Machine-learning estimates, not calculations

Calculations on the Li_Hf-F_i pair in polar orthorhombic HfO2 with ML-HSE06 (remark: shallow levels aren't counted) yield a transition level above valence band (-1/-2) of 1.5 eV.